# ML estimates for possibly hypothetical materials

ML-DFT-r2SCAN run on Al2Au8Pd (C2/m) finished: shear modulus = 25.4 GPa